{"compound": "Ag9Al2F24Yb3", "space_group": "No. 8", "method": "ML-r2SCAN meta-GGA", "atomic volume [Å³ per atom]": 13.7}
{"compound": "La2PPt4Rh3", "space_group": "No. 6", "method": "ML-r2SCAN meta-GGA", "atomic volume [Å³ per atom]": 18.3}